Surrogate-model predictions

Formula; Space group; Case; Theory; Binding energy (attraction positive) for Si_In(+1) + Co_i(+2) → Si_In–Co_i(+3) [eV]
InGaZnO4; P2/m; Si occupying one In site with an extra Co atom between lattice sites as its nearest neighbour, an ordered alloy; ML-predicted HSE06; -0.26